Properties predicted by machine learning for known or invented materials

According to ML-r2SCAN+U shifted to the HSE06 gap, ZnCa4O8 (Pm-3) has a direct absorption onset at α = 10 μm⁻¹ of 5.62 eV. According to ML-r2SCAN+rVV10 shifted to the HSE06 gap, CaCdAsF (R-3m) has a direct absorption onset at α = 10 μm⁻¹ of 2.82 eV.